None of the values below was calculated or measured; each is a machine-learned estimate of what the named method would yield. Some random noise has been added.

Using ML-predicted HSE06, we find that the defect-pair binding energy for the In-on-B substitution and the Fe interstitial on neighbouring sites in bulk hexagonal BN (remark: all defects neutral) is 1.97 eV.
ML-predicted HSE06 defect-pair binding energy for an adsorbed S atom trapped at a vacancy on the Te sublattice in monolayer MoTe2 (remark: all defects neutral): 3.9 eV.
With exchange and correlation described by ML-predicted HSE06, the pair stabilization energy (energy saved by combining two neutral defects into a neutral complex) for Ga substituting for Ge as a nearest neighbour of substitutional Ag on the Ge site in germanium is 0.3 eV.
Q: What is the ML-predicted r2SCAN work of adhesion (energy per area to part the interface into relaxed surfaces, leaving the impurity where the energy is lower) for an interface holding F at 0.57 monolayer coverage between Ag(111) and baddeleyite-type HfO2(111) (remark: not checked against measurements)? A: 1.2 J/m².
The ML-predicted r2SCAN data give the segregation energy for VN on Si(001) with Ga at a site normally held by Si at the interface (remark: an idealized interface) as about -0.73 eV.
If ML-predicted r2SCAN is used for the Y2In (relaxed from COD 1539401)/SiGe(001) interface with an interstitial Zn atom (remark: an idealized interface), the resulting interfacial segregation energy is -3.0 eV.
Within the ML-predicted HSE06 approximation, the capture energy (drop in energy on adding one neutral interstitial to the neutral cluster) for an interstitial Nb atom held at a vacancy with two Zn on neighbouring lattice sites in germanium takes the value 2.2 eV.
For Mn substituting for Si and an extra H atom between lattice sites on neighbouring sites in SiGe, the pairing energy (isolated neutral defects minus neutral pair, positive if bound) at the ML-predicted HSE06 level of theory is 2.1 eV.
Next is the nearest-neighbour pair of Sn substituting for Mo and interstitial Cl in bulk 2H-MoS2, where ML-predicted HSE06 puts the defect-pair binding energy (all species neutral, positive for attraction) at 0.26 eV.
The neutral complex binding energy obtained with ML-predicted HSE06 for one Mn atom in an interstitial position captured by a vacancy on the La sublattice in hexagonal La2O3 is 6.27 eV.
